Neural-network predictions for real and hypothetical materials (not calculations).

When amorphous 53.6MgO-18.3Y$_2$O$_3$-12.4Ta$_2$O$_5$-15.7SiO$_2$ (mol%) is calculated with ML-r2SCAN (remark: a learned potential made the glass), the ΔE$_f$ is -3.18 eV atom⁻¹.